Neural-network predictions for materials that may not exist (not first-principles results):

With ML-r2SCAN+rVV10, we obtain for amorphous Hf29.4Y4.8O65.9 (remark: a learned potential made the glass) a formation energy of -3.76 eV/atom.
With ML-r2SCAN+rVV10, we obtain for amorphous GeSiAs (atomic ratio Ge:Si:As = 74:23:3) (remark: a learned potential made the glass) a formation energy of 0.18 eV/atom.
Calculations on amorphous GeSiSe (atomic ratio Ge:Si:Se = 67:13:20) with ML-r2SCAN+rVV10 (remark: a learned potential made the glass) yield a formation energy of 0.06 eV/atom.
With ML-r²SCAN, we obtain for amorphous Au60Ni18Ti22 (remark: a learned potential made the glass) a formation energy of -0.25 eV/atom.
Calculations on amorphous Sn60W22Se18 oxide with ML-r2SCAN+rVV10 (remark: a learned potential made the glass) yield a formation energy of -1.76 eV/atom.
Calculations on amorphous Si25Mg8.4Y3.3O63.3 with ML-r2SCAN+rVV10 (remark: a learned potential made the glass) yield a formation energy of -3.05 eV/atom.
With ML-r2SCAN+rVV10, we obtain for Si-Na-Ti-O glass (cation ratio Si:Na:Ti = 80:12:8) (remark: a learned potential made the glass) a formation energy of -2.95 eV/atom.
Calculations on amorphous Y41.6Al3.6O28.5N26.3 with ML-r2SCAN+rVV10 (remark: a learned potential made the glass) yield a formation energy of -2.66 eV/atom.